Machine-learning estimates, not calculations

crystal, symmetry, case, theory, result
monoclinic HfO2, P21/c, substitutional W on the Hf site with a single Mn atom replacing Hf as its nearest neighbour, estimated HSE06, binding energy (positive if they attract) (Mn_Hf(-1) + W_Hf(+2) → Mn_Hf–W_Hf(+1)) 0.68 eV
α-quartz SiO2, -, single N atom replacing O next to the Sc_Si substitutional defect, ML-HSE06, binding energy (positive if they attract) (between neutral defects) 1.67 eV
4H-SiC, P63mc, N occupying one Si site and the Co_i defect side by side, ML-estimated HSE06, binding energy (attraction positive) for N_Si(0) + Co_i(0) → N_Si–Co_i(0) 2.28 eV
wurtzite AlN, -, Ta_Al-V_Al complex, surrogate HSE06, binding energy (positive if they attract) (Ta_Al(+2) + v_Al(-2) → Ta_Al–v_Al(0)) 2.82 eV
θ-Al2O3, -, Nb_Al substitutional defect with the Cu interstitial as its nearest neighbour, ML-estimated HSE06, defect-pair binding energy for Nb_Al(0) + Cu_i(-1) → Nb_Al–Cu_i(-1) 1.22 eV
diamond (C), -, Si substituting for C next to Te at a C site, estimated HSE06, pair binding energy at total charge +1 -1.08 eV
hexagonal BN, -, Ta_B substitutional defect and the S-on-N substitution on neighbouring sites, surrogate HSE06, defect-pair binding energy for S_N(0) + Ta_B(0) → S_N–Ta_B(0) 2.17 eV
Si-I, -, "complex of an extra, interstitial cobalt atom and a copper interstitial", surrogate HSE06, binding energy (positive if they attract) (Fermi level at the valence band's top) -0.18 eV
wurtzite GaN, -, Mn on Ga's site next to Sr on Ga's site, ML-estimated HSE06, energy released by the reaction Mn_Ga(+1) + Sr_Ga(-1) → Mn_Ga–Sr_Ga(0) 0.91 eV
bixbyite In2O3, -, complex of substitutional Ni on the In site and Zn at a site normally held by In at nearest-neighbour separation, ML-HSE06, binding energy (positive if they attract) (Ni_In(+1) + Zn_In(0) → Ni_In–Zn_In(+1)) 0.69 eV